About these data: all values are estimated by a machine-learned model of the named method and are neither calculated nor measured. Some random noise has been added.

We consider the Pdᵢ-Br(S) complex in 2H-tungsten(IV) sulfide, for which the surrogate HSE06 binding energy Eb for neutral defects (isolated defects minus complex) is about 0.6 eV.
Next is the sulfur-vacancy pair (S_Se–V_Zn) in ZnSe, where surrogate HSE06 puts the Eb (energy cost of separating the pair) for neutral defects at 0.61 eV.
The relaxed adhesion energy (work per area to split the interface, minimized over which surface keeps the impurity) for YOF(0001) (rhombohedral oxyfluoride structure) coated with Au(111), with C at a dose of 1.0e15 cm^-2 at the boundary (remark: this method failed a lab check: a work of adhesion's change between two substrates), according to surrogate r2SCAN+rVV10, is 0.4 J m-2.
The surrogate r2SCAN data give the relaxed interfacial work of separation for Na(110) bonded to Ru-terminated RuSi(111) (caesium chloride structure) with H at an areal density of 6.8 nm^-2 in between (remark: not checked against measurements) as about 1.8 J m-2.
Checked the surrogate HSE06 binding energy of the complex for neutral defects (positive if bound) for a Cd-on-Si substitution neighboring a Mg-on-Si substitution in zinc-blende GeSi (chemically ordered alloy) and got about 0.75 eV.
In surrogate HSE06, the pair dissociation energy (energy needed to split the neutral pair into isolated neutral defects) associated with an adsorbed Al atom with the Pt adatom as its nearest neighbour in 1L MoS$_2$ is 2.1 eV.
According to surrogate r2SCAN, the dopant segregation energy (best interface site relative to the semiconductor interior, negative if the interface is preferred) for Ga on the Si sublattice at the boundary between Si(100) and a film of TaC (remark: an idealized interface) equals about -0.8 eV.
With exchange and correlation described by surrogate r2SCAN, the relaxed work of separation for the interface between Ni(111) and AlN(10$\bar{1}$0) (wurtzite structure) containing F at 1/4 monolayer coverage (remark: not checked against measurements) is 1.5 J m-2.
For reference, the surrogate HSE06 binding energy (energy released when two neutral defects form a neutral pair) for a defect pair in 1L WS$_2$ with a vacant S site next to substitutional C on the S site is about 0.9 eV.
When vanadium at an interstitial site at the interface between C$_{49}$-TiSi$_2$ and SiGe(110) (remark: an idealized interface) is treated with surrogate r2SCAN, the segregation energy (negative when the best interface site is more stable than a site inside the semiconductor) is -2.14 eV.
Note that the surrogate HSE06 binding energy of the complex (neutral pair from neutral constituents, positive means attraction) for a Sb_{B}-Hf_{i} pair in cubic BAs (F-43m) is -0.4 eV.
With surrogate HSE06, the pair binding energy (neutral defects, > 0 is attractive) for the B(i)–Bi(Si) pair in 4H-silicon carbide is about 0.67 eV.
The entry for a complex of a substitutional S impurity at the Si site and a substitutional Li impurity at the Si site in zinc-blende Si0.5Ge0.5 (an ordered alloy) records the surrogate HSE06 complex binding energy (neutral defects, positive = bound) as 2.08 eV.
If you need the E_b (isolated defects minus complex) for neutral pair from neutral constituents for nickel at an interstitial site adjacent to oxygen substituting for nitrogen in c-BN, surrogate HSE06 gives about 2.6 eV.
As for MoN(10$\bar{1}$0) (δ-MoN structure) coated with Os(0001), with 7.0 atoms/nm² of O at the boundary (remark: not checked against measurements), the work of separation with surrogate r2SCAN comes out at about 0.9 J m-2.
